Estimated by a model fitted to DFT

I4/mcm Ta2B(001) on Pnma SrRuO3(010) by surrogate r2SCAN+rVV10 -> work of separation (WoS) 6.21 J m⁻²
CdS(100) (F-43m) deposited on Sb2Se3(101) (Pnma) by surrogate r2SCAN+rVV10 -> work of separation (WoS) 0.33 J m⁻²
CoSn2(100) (I4/mcm) deposited on Nb(110) (Im-3m) by surrogate r2SCAN+rVV10 -> work of separation (WoS) 2.65 J m⁻²
Ca(111) on YB-ended YB2(11−21) (aluminium diboride structure) by surrogate r2SCAN+rVV10 (remark: this method has passed no lab check, and failed one on pairs that react) -> interfacial cleavage energy 1.93 J m⁻²